Estimates for ideal, clean interfaces

Task: estimate the surrogate r2SCAN+rVV10 result for Fm-3m Au(111) on Fm-3m YB12(111).
Answer: work of separation 2.58 J/m²

Q: What does surrogate r2SCAN+rVV10 give for a cubic ScSe(100)/tetragonal Pd$_4$Se(110) stack?
A: The work of separation is 2.77 J/m².

Task: estimate the surrogate r2SCAN+rVV10 result for Fm-3m Ac(111) on F-43m GaAs(110) (remark: this method failed a lab check: work of separation).
Answer: work of separation 1.74 J/m²

Task: estimate the surrogate r2SCAN+rVV10 result for a cubic SrTiO$_3$(100)/fluorite-type HgF$_2$(100) stack.
Answer: work of separation 1.63 J/m²

Task: estimate the surrogate r2SCAN+rVV10 result for a body-centered tetragonal In(110)/perovskite Ti$_3$AlC(100) stack.
Answer: work of separation 2.05 J/m²

Task: estimate the surrogate r2SCAN+rVV10 result for Pm-3m MgPd(110) on Pm-3m LiTl(100).
Answer: work of separation 1.58 J/m²

Q: What does surrogate r2SCAN+rVV10 give for the β-silicon nitride-structured Si$_3$N$_4$(10$\bar{1}$0)/Ti(0001) interface (remark: this method failed its lab check)?
A: The work of separation is 3.96 J/m².

Q: What does surrogate r2SCAN+rVV10 give for a cubic TmAu(111)/tetragonal V$_8$N(100) stack?
A: The work of separation is 3.27 J/m².

Task: estimate the surrogate r2SCAN+rVV10 result for P-3m1 Ag2F(10-10) on F-43m ZnSe(100) (remark: this method failed a lab check: work of separation).
Answer: work of separation 1.31 J/m²

Q: What does surrogate r2SCAN+rVV10 give for Fd-3m YRh2(110) on Pnma Sr3SiO(100) (remark: this method failed a lab check: work of separation)?
A: The work of separation is 2.2 J/m².

Task: estimate the surrogate r2SCAN+rVV10 result for Cmcm ZrSi2(021) on Pnma LaScO3(001) (remark: this method failed a lab check: work of separation).
Answer: work of separation 1.35 J/m²

Task: estimate the surrogate r2SCAN+rVV10 result for a rutile IrO$_2$(100)/orthorhombic LaFeO$_3$(100) stack (remark: this method failed a lab check: work of separation).
Answer: work of separation 3.22 J/m²

Task: estimate the surrogate r2SCAN+rVV10 result for a tetragonal TiAl$_3$(101)/cubic ScAuSn(110) stack (remark: this method failed a lab check: work of separation).
Answer: work of separation 2.71 J/m²

Q: What does surrogate r2SCAN+rVV10 give for a fcc Pb(111)/cubic Cu$_3$Au(111) stack?
A: The work of separation is 1.82 J/m².

Task: estimate the surrogate r2SCAN+rVV10 result for a cubic CoSi$_2$(110)/orthorhombic MoO$_3$(100) stack (remark: this method failed a lab check: work of separation).
Answer: work of separation 1.31 J/m²

Q: What does surrogate r2SCAN+rVV10 give for a monoclinic MoO$_2$(10$\bar{1}$)/tetragonal TiSb$_2$(112) stack?
A: The work of separation is 1.63 J/m².

Task: estimate the surrogate r2SCAN+rVV10 result for a cubic ZnGa$_2$O$_4$(100)/tetragonal MgF$_2$(100) stack.
Answer: work of separation 0.87 J/m²

Task: estimate the surrogate r2SCAN+rVV10 result for a CsCl-type YbPd(111)/cubic Ge(111) stack (remark: this method failed a lab check: work of separation).
Answer: work of separation 2.47 J/m²

Q: What does surrogate r2SCAN+rVV10 give for a tetragonal Ni$_2$B(101)/tetragonal RbAlF$_4$(100) stack (remark: this method failed a lab check: work of separation)?
A: The work of separation is 0.71 J/m².

Task: estimate the surrogate r2SCAN+rVV10 result for a TiSi2-type RuAl$_2$(111)/wurtz-stannite Cu$_2$CdSiSe$_4$(010) stack.
Answer: work of separation 1.15 J/m²

Task: estimate the surrogate r2SCAN+rVV10 result for Fm-3m Pt(110) on Fd-3m SrPd2(111).
Answer: work of separation 2.97 J/m²

Q: What does surrogate r2SCAN+rVV10 give for Pnma TiB(001) on Im-3m Ta(110)?
A: The work of separation is 4.89 J/m².

Q: What does surrogate r2SCAN+rVV10 give for a hexagonal Nb$_4$AlC$_3$(0001)/D022 NbGa$_3$(001) stack?
A: The work of separation is 4.34 J/m².

Task: estimate the surrogate r2SCAN+rVV10 result for a L12 NbRh$_3$(100)/cubic Co$_2$MnGa(100) stack.
Answer: work of separation 5.88 J/m²